Estimates for ideal, clean interfaces

{"formula": "Mg(0001)/BaMg2P2(0001)", "xc": "surrogate r2SCAN+rVV10", "remark": "this method failed a lab check: work of separation", "work of separation per unit area [J/m²]": 0.7}
{"formula": "Mn5Ge3(10-10)/Ru(10-11)", "xc": "surrogate r2SCAN+rVV10", "work of separation per unit area [J/m²]": 4.1}
{"formula": "WC(11-20)/CuInS2(101)", "xc": "surrogate r2SCAN+rVV10", "remark": "this method failed a lab check: work of separation", "work of separation per unit area [J/m²]": 2.3}
{"formula": "CoSi2(110)/Fe4N(111)", "xc": "surrogate r2SCAN+rVV10", "work of separation per unit area [J/m²]": 4.4}